Ge(110)–Fe$_{3}$Si interface by ML-r²SCAN -> interfacial energy 2.0 J/m2